glassy Fe₀.₄₈As₀.₀₃Te₀.₄₉ / ML-r2SCAN+rVV10 (remark: a learned potential made the glass) / formation energy per atom: 0.0 eV per atom